1L WSi<sub>2</sub>N<sub>4</sub>/ZrSiSe; ML-r2SCAN+rVV10; ideal work of separation (unrelaxed) 0.31 J m-2
monolayer Bi2Te3 on Ir(111); ML-r2SCAN+rVV10; ideal work of separation (unrelaxed) 1.63 J m-2
1L α-In<sub>2</sub>Se<sub>3</sub> (octahedral In down)/Ti(0001); ML-r2SCAN+rVV10; ideal work of separation (unrelaxed) 6.53 J m-2
1L ZrS<sub>3</sub>/Al(110); ML-r2SCAN+rVV10; ideal work of separation (unrelaxed) 1.38 J m-2
1L Sb<sub>2</sub>Te<sub>3</sub>/Td-MoTe<sub>2</sub>; ML-r2SCAN+rVV10; ideal work of separation (unrelaxed) 0.27 J m-2
1L α-In<sub>2</sub>Se<sub>3</sub> (octahedral In down)/Ag(110); ML-r2SCAN+rVV10; ideal work of separation (unrelaxed) 0.91 J m-2
1L WSi<sub>2</sub>N<sub>4</sub>/PtTe<sub>2</sub>; ML-r2SCAN+rVV10; ideal work of separation (unrelaxed) 0.28 J m-2
1L WSi<sub>2</sub>N<sub>4</sub>/Pt(111); ML-r2SCAN+rVV10; ideal work of separation (unrelaxed) 0.56 J m-2
1L BiOBr/Au(110); ML-r2SCAN+rVV10; ideal work of separation (unrelaxed) 0.45 J m-2
1L MoSe<sub>2</sub>/Mg(10-10); ML-r2SCAN+rVV10; ideal work of separation (unrelaxed) 0.55 J m-2
monolayer MoS2 on NbC(100); ML-r2SCAN+rVV10; ideal work of separation (unrelaxed) 0.73 J m-2
1L PdSe<sub>2</sub>/Co(10-10); ML-r2SCAN+rVV10; ideal work of separation (unrelaxed) 3.57 J m-2
1L HfSe<sub>2</sub>/Ru(10-11); ML-r2SCAN+rVV10; ideal work of separation (unrelaxed) 1.45 J m-2
monolayer PdSe2 on Al(110); ML-r2SCAN+rVV10; ideal work of separation (unrelaxed) 1.99 J m-2
1L Bi<sub>2</sub>Te<sub>3</sub>/Sb(01-12); ML-r2SCAN+rVV10; ideal work of separation (unrelaxed) 0.34 J m-2
1L BiOI/Sn(100); ML-r2SCAN+rVV10; ideal work of separation (unrelaxed) 0.30 J m-2
monolayer PtSe2 on VSe2; ML-r2SCAN+rVV10; ideal work of separation (unrelaxed) 0.30 J m-2
1L WS<sub>2</sub>/HfN(100); ML-r2SCAN+rVV10; ideal work of separation (unrelaxed) 1.25 J m-2
1L SnSe<sub>2</sub>/Mo(111); ML-r2SCAN+rVV10; ideal work of separation (unrelaxed) 6.47 J m-2
monolayer WSSe (S side down) on NiAl(110); ML-r2SCAN+rVV10; ideal work of separation (unrelaxed) 0.65 J m-2
1L WSe<sub>2</sub>/NiTe<sub>2</sub>; ML-r2SCAN+rVV10; ideal work of separation (unrelaxed) 0.30 J m-2
1L GaTe/NiSi<sub>2</sub>(110); ML-r2SCAN+rVV10; ideal work of separation (unrelaxed) 0.34 J m-2
1L InSe/Fe(110); ML-r2SCAN+rVV10; ideal work of separation (unrelaxed) 2.31 J m-2
1L PdSe<sub>2</sub>/RhTe<sub>2</sub>; ML-r2SCAN+rVV10; ideal work of separation (unrelaxed) 0.33 J m-2
1L MoSi<sub>2</sub>N<sub>4</sub>/Td-MoTe<sub>2</sub>; ML-r2SCAN+rVV10; ideal work of separation (unrelaxed) 0.27 J m-2
1L WSi<sub>2</sub>N<sub>4</sub>/Ga(010); ML-r2SCAN+rVV10; ideal work of separation (unrelaxed) 0.26 J m-2
1L BiOI/Ir(100); ML-r2SCAN+rVV10; ideal work of separation (unrelaxed) 0.97 J m-2
1L ZrS<sub>3</sub>/Ti(0001); ML-r2SCAN+rVV10; ideal work of separation (unrelaxed) 6.47 J m-2
monolayer PtSe2 on Zr(0001); ML-r2SCAN+rVV10; ideal work of separation (unrelaxed) 3.23 J m-2
1L InSe/Re(0001); ML-r2SCAN+rVV10; ideal work of separation (unrelaxed) 2.33 J m-2
1L antimonene/Pb(111); ML-r2SCAN+rVV10; ideal work of separation (unrelaxed) 0.42 J m-2
1L ZrSe<sub>2</sub>/Cu(110); ML-r2SCAN+rVV10; ideal work of separation (unrelaxed) 1.13 J m-2